At the ML-r2SCAN with HSE06 band edges level, O vacancy in CdO (space group P63mc) (remark: further charges may be stable) shows a (0/+1) thermodynamic transition level above the valence band edge of 1.01 eV.